ML-r2SCAN with HSE06 band edges gives a fluorine substitutional on oxygen (F_O) in AgO2Pt in P2/m (remark: further charges may be stable) a (+/0) donor level above the valence band of 1.4 eV. ML-r2SCAN+rVV10 with HSE06 band edges gives an aluminum substitutional on zinc (Al_Zn) in HgMgSe4Zn2 in I-42m (remark: further charges may be stable) a (+/0) donor level above the valence band of 2.0 eV. ML-r2SCAN with HSE06 band edges predicts that a vacancy on the oxygen sublattice (V_O) in FeO5SbSr in Pbam (remark: further charges may be stable) has a (+/0) donor level above the valence band of 2.1 eV. ML-r2SCAN with HSE06 band edges predicts that a carbon substitutional on cadmium (C_Cd) in CdCu2S2Se2Sn in Fmm2 (remark: further charges may be stable) has a (+/0) donor level above the valence band of 0.5 eV. ML-r2SCAN with HSE06 band edges gives a vacancy on the aluminum sublattice (V_Al) in Al7GaLa7O24Pb in R3 (remark: further charges may be stable) a (+/0) donor level above the valence band of 0.4 eV. ML-HSE06 gives a fluorine substitutional on selenium (F_Se) in Ag2MgS2Se2Ti in Fmm2 (remark: further charges may be stable) a (+/0) donor level above the valence band of 1.1 eV. ML-HSE06 predicts that a bromine substitutional on selenium (Br_Se) in BeKLuSe3 in Cmcm (remark: further charges may be stable) has a (+/0) donor level above the valence band of 2.8 eV. ML-HSE06 gives Sr on Ag's site in Sr2LaAg5S6 in C2/m (remark: further charges may be stable) a (+/0) donor level above the valence band of 2.2 eV.